Learned estimates of DFT results (not simulated directly)

When tetragonal Ag2LiSe4S2 in P4/mmm, no. 123 is calculated with ML-r2SCAN, the bulk resistivity at room temperature is 47 micro-ohm cm.

We ran ML-r²SCAN+rVV10 on the AuAl2(111)/WSSe monolayer (Se side down) contact and found that its unrelaxed work of separation W_sep is 0.48 J m-2.